Calculated results with some random noise added

approximate r2SCAN run on GaSb (gallium(III) antimonide) (space group No. 216), migration of the tin interstitial, zinc-blende, charge state +2 finished: ΔEm for 3D migration = 1.73 eV
approximate HSE06 run on BeO (beryllia) (space group No. 186), vacancy-assisted diffusion of substitutional lithium on beryllium sites, wurtzite, charge state -3 (remark: The guest and the vacancy have formal charges of one sign, so they may repel, and be kept together only by the definition) finished: migration energy for two-dimensional diffusion in the (0 0 1) plane = 1.41 eV
approximate r2SCAN run on SiC (carborundum) (space group No. 216), migration of the argon interstitial, 3C, charge state 0 finished: ΔEm for 3D migration = 1.51 eV
approximate r2SCAN run on Si3N4 (trisilicon tetranitride) (space group No. 176), migration of the zinc interstitial, β-phase, charge state 0 finished: migration energy barrier along the [0 0 1] direction = 0.22 eV
approximate r2SCAN run on BN (boron nitride) (space group No. 216), migration of the sulfur interstitial, zinc-blende, charge state 0 finished: ΔEm for 3D migration = 4.87 eV
approximate r2SCAN run on GeO2 (germanium oxide) (space group No. 152), migration of the fluorine interstitial, α-quartz, charge state -1 finished: migration energy barrier along the [0 0 1] direction = 0.32 eV
approximate r2SCAN run on TiC (space group Fm-3m), Pd migration by the vacancy mechanism, rock-salt, on Ti's site, paired with a vacancy of Ti (remark: The search reached its limit of time before it had tried every likely hop, so a lower path is likelier than usual; The C atoms round a vacancy of Ti can bond to each other in many ways, of which a search meets only some) finished: ΔEm for 3D migration = 6.24 eV
approximate HSE06 run on AlN (space group P63mc), Au migration by the interstitial mechanism, wurtzite, charge +1 finished: migration energy for two-dimensional diffusion in the (0 0 1) plane = 0.94 eV
approximate HSE06 run on SiO2 (silicon dioxide) (space group No. 154), migration of the carbon interstitial, α-quartz, charge state 0 (remark: The r2SCAN search in 72 sites also met a path whose top is at only about 2.5 eV; The lowest form's or the saddle's largest moves, in the smaller cell and then in HSE06, add up to over 0.8 Å, so HSE06's value is less sure) finished: ΔEm for 3D migration = 2.79 eV
approximate r2SCAN run on Ag (elemental silver) (space group No. 225), vacancy-assisted diffusion of substitutional manganese on silver sites, fcc finished: ΔEm for 3D migration = 0.56 eV
approximate HSE06 run on ZrO2 (zirconium oxide) (space group No. 14), migration of the gallium interstitial, monoclinic, charge state +1 finished: migration energy barrier along the [1 0 1] direction = 2.17 eV